# Output of a DFT surrogate for real and hypothetical materials (not simulated directly)

Compound, Theory, Mass density ρ_m [g cm⁻³]
glassy Al0.66Ta0.34O1.058N0.521, an ML model of a learned potential, 5.26
glassy Ga6As20Se74, an ML model of a learned potential, 4.27